Values estimated by a neural network for real and hypothetical materials

CrV₆Sb₃O₂₄ in R3 by ML-r²SCAN+U (remark: without LO-TO splitting) → highest-frequency Γ mode without LO–TO splitting 1031 cm-1
MnCo₃Ge₂As₃O₁₅ in C2/c by ML-r²SCAN+U (remark: without LO-TO splitting) → highest-frequency Γ mode without LO–TO splitting 862 cm-1
Ra₂Sr(OCl)₆ in P2₁/c by ML-r²SCAN+U (remark: without LO-TO splitting) → highest-frequency Γ mode without LO–TO splitting 1502 cm-1
CsSm2AgSe4 in Cmcm by ML-r²SCANh (remark: without LO-TO splitting) → highest-frequency Γ mode without LO–TO splitting 197 cm-1
Ba₂Ca₃Pb₃S₂₄ in P6₃mc by ML-r²SCANh (remark: without LO-TO splitting) → highest-frequency Γ mode without LO–TO splitting 522 cm-1
BaNiSc₂S₄ in Cmcm by ML-r²SCAN+rVV10 (remark: without LO-TO splitting) → highest-frequency Γ mode without LO–TO splitting 377 cm-1
CsAcHgS₃ in Cmcm by ML-r²SCAN+rVV10 (remark: without LO-TO splitting) → highest-frequency Γ mode without LO–TO splitting 299 cm-1
Tl₃VSe₄ in I4̄3m by ML-r²SCAN+rVV10 (remark: without LO-TO splitting) → highest-frequency Γ mode without LO–TO splitting 363 cm-1
YNaS₂ in P6₃/mmc by ML-r2SCAN (remark: without LO-TO splitting) → highest-frequency Γ mode without LO–TO splitting 310 cm-1
RbCr₅S₈ in C2/m by ML-r2SCAN (remark: without LO-TO splitting) → highest-frequency Γ mode without LO–TO splitting 380 cm-1
BaMgSn₂F₈ in P1̄ by ML-r²SCAN+rVV10 (remark: without LO-TO splitting) → highest-frequency Γ mode without LO–TO splitting 500 cm-1
Sr₂InTaO₆ in P2₁/c by ML-r²SCANh (remark: without LO-TO splitting) → highest-frequency Γ mode without LO–TO splitting 825 cm-1
titanium nickel stannide in F4̄3m by ML-r2SCAN (remark: without LO-TO splitting) → highest-frequency Γ mode without LO–TO splitting 250 cm-1
CuAgMo₆W₆S₁₆ in P4̄m2 by ML-r²SCAN+rVV10 (remark: without LO-TO splitting) → highest-frequency Γ mode without LO–TO splitting 446 cm-1
Ca₂Al₃O₆F in P1̄ by ML-r2SCAN (remark: without LO-TO splitting) → highest-frequency Γ mode without LO–TO splitting 895 cm-1
CaSiP2 in C2/c by ML-r²SCAN+rVV10 (remark: without LO-TO splitting) → highest-frequency Γ mode without LO–TO splitting 522 cm-1